Surrogate-model predictions

Compound; Method; Remark; Work of separation W_sep [J/m2]
SrPd2(111) [Fd-3m] deposited on SmRh(111) [Pm-3m]; ML-predicted r2SCAN+rVV10; -; 2.59
I4/m Nb5Te4(100) on Fd-3m Si(111); ML-predicted r2SCAN+rVV10; this method failed a lab check: work of separation; 1.08
P63/mmc ScTe(10-13) on R-3m Pt3Te4(0001); ML-predicted r2SCAN+rVV10; -; 1.34
Nb5Se4(100) [I4/m] deposited on Cr2AlC(0001) [P6_3/mmc]; ML-predicted r2SCAN+rVV10; -; 2.13